A fitted model's guesses for materials that may not exist (not calculations).

crystal, space group, functional, electron effective mass m* [m_0]
Mg2Ge3O8, R-3m, ML-r2SCAN, 0.3
MgIn2Se4, No. 166, ML-r2SCAN+rVV10, 0.14
GeSe, No. 70, ML-r2SCAN+rVV10, 0.21
MgFeVW3O14, No. 11, ML-r2SCAN+U, 8
GeV2S4, P-3m1, "ML-r2SCAN, without spin-orbit coupling, over all directions", 1.3
Tl3USe2Cl6, No. 12, ML-r2SCAN+rVV10, 11
K3(HPO4)(H2PO4), No. 8, ML-r2SCAN, 0.5
CsGaTeSe, No. 15, ML-r2SCAN, 0.6